# Values estimated by a neural network for materials that may not exist

Calculations on a N dopant on an O site in orthorhombic Li$_{2}$Mg$_{2}$O$_{12}$S$_{3}$ (No. 60) with ML-DFT-HSE06 (remark: further charges may be stable) yield a transition level ε(0/−) measured from the VBM of 3.01 eV.
Calculations on an Al dopant on an Y site in cubic C$_{3}$O$_{9}$Y$_{2}$ (No. 199) with ML-DFT-HSE06 (remark: further charges may be stable) yield a transition level ε(0/−) measured from the VBM of 6.25 eV.
Calculations on a Li dopant on a Mg site in monoclinic Mg$_{2}$N$_{3}$Ta (No. 12) with ML-DD-RSH-CAM (remark: further charges may be stable) yield a transition level ε(0/−) measured from the VBM of 0.00 eV.
With ML-r2SCAN+rVV10 with HSE06 band edges, we obtain for a Li dopant on a Hg site in rhombohedral As$_{4}$HgIn$_{4}$Se (No. 160) (remark: further charges may be stable) a transition level ε(0/−) measured from the VBM of 0.01 eV.
With ML-DFT-HSE06, we obtain for a N dopant on a Te site in orthorhombic O$_{7}$SeTe$_{2}$ (No. 31) (remark: further charges may be stable) a transition level ε(0/−) measured from the VBM of 1.46 eV.
Calculations on an Al dopant on a Sn site in tetragonal As$_{4}$Ga$_{2}$MgSn (No. 121) with ML-r2SCAN+rVV10 with HSE06 band edges (remark: further charges may be stable) yield a transition level ε(0/−) measured from the VBM of 0.01 eV.
Calculations on Ge on B's site in Mg3BN3 (P63/mmc) with ML-r2SCAN with HSE06 band edges (remark: further charges may be stable) yield a transition level ε(0/−) measured from the VBM of 1.36 eV.
Calculations on a Mg dopant on an Al site in orthorhombic AlLa$_{3}$O$_{6}$ (No. 36) with ML-DFT-HSE06 (remark: further charges may be stable) yield a transition level ε(0/−) measured from the VBM of 0.80 eV.
With ML-DFT-HSE06, we obtain for Ga on the In site in orthorhombic GaInSe$_{5}$Sr$_{2}$ (No. 36) (remark: further charges may be stable) a transition level ε(0/−) measured from the VBM of 1.97 eV.
Calculations on a F dopant on a S site in triclinic PSScSe$_{3}$ (No. 2) with ML-DFT-HSE06 (remark: further charges may be stable) yield a transition level ε(0/−) measured from the VBM of 1.05 eV.
With ML-r2SCAN with HSE06 band edges, we obtain for a W vacancy in trigonal AlO$_{6}$ScW (No. 163) (remark: further charges may be stable) a transition level ε(0/−) measured from the VBM of 1.99 eV.
Calculations on O on F's site in CsCdF3 (Pm-3m) with ML-r2SCAN with HSE06 band edges (remark: further charges may be stable) yield a transition level ε(0/−) measured from the VBM of 3.28 eV.